# Estimates from a network trained on simulations for known or invented materials (not calculations)

Calculations on Ta(110) on NaTaO3(001) (orthorhombic perovskite structure) with ML-r2SCAN+rVV10 with HSE06 band edges yield an electron Schottky barrier of 0.04 eV.
Calculations on a film of Rh(001) on SnO2(100) with ML-r2SCAN+rVV10 with HSE06 band edges yield an electron Schottky barrier of 0.13 eV.
With ML-r2SCAN+rVV10 with HSE06 band edges, we obtain for a film of Al(111) on Ta3N5(011) an electron Schottky barrier of 0.08 eV.
Calculations on a film of Pd(001) on Li2O(110) with ML-r2SCAN+rVV10 with HSE06 band edges yield an electron Schottky barrier of 4.05 eV.
Calculations on a film of Ta(110) on HfSiO4(100) with ML-r2SCAN+rVV10 with HSE06 band edges yield an electron Schottky barrier of 2.44 eV.
With ML-r2SCAN+rVV10 with HSE06 band edges, we obtain for Ta(110) on LiTaO3(10−10) (lithium niobate structure) an electron Schottky barrier of 0.84 eV.
With ML-r2SCAN+rVV10 with HSE06 band edges, we obtain for a film of Os(0001) on LaOCl(001) an electron Schottky barrier of 2.03 eV.
With ML-r2SCAN+rVV10 with HSE06 band edges, we obtain for a film of Ir(111) on BaF2(111) an electron Schottky barrier of 4.20 eV.